Estimated by a model fitted to DFT

Within ML-r2SCAN+rVV10, hexagonal NiSb(101̄0)/cubic KZnF₃(100) (remark: this method failed a lab check: work of separation) is found to have an interfacial work of separation of 0.35 J m-2.
cubic YH₂(110)/β′-TaRu(101) was studied in ML-r2SCAN+rVV10, where its interfacial work of separation equals 2.31 J m-2.
bcc Cr(110)/hexagonal Zr₃Al₃C₅(0001) was studied in ML-r2SCAN+rVV10, where its interfacial work of separation equals 2.65 J m-2.
Within ML-r2SCAN+rVV10, P63/mmc Os(0001) on Pm-3m NiAl(110) is found to have an interfacial work of separation of 4.65 J m-2.
Within ML-r2SCAN+rVV10, orthorhombic ScGe(010)/stannite Cu₂CdSnTe₄(001) (remark: this method failed a lab check: work of separation) is found to have an interfacial work of separation of 1.33 J m-2.
Within ML-r2SCAN+rVV10, body-centered tetragonal In(001)/orthorhombic AuSn₄(110) is found to have an interfacial work of separation of 0.99 J m-2.
rhombohedral Bi(0001)/cubic HfC(100) was studied in ML-r2SCAN+rVV10, where its interfacial work of separation equals 0.7 J m-2.
hexagonal MoC(112̄0)/trigonal Er₂O₂Se(011̄1) was studied in ML-r2SCAN+rVV10 (remark: this method failed a lab check: work of separation), where its interfacial work of separation equals 1.44 J m-2.